ML estimates for known or invented materials (not calculations).

Task: estimate the ML-r²SCAN result for crystalline Mo3Ru on amorphous ZrO2 with 4.5 O/nm² between them (remark: a learned potential made the glass; this method failed a lab check).
Answer: EWF 4.4 eV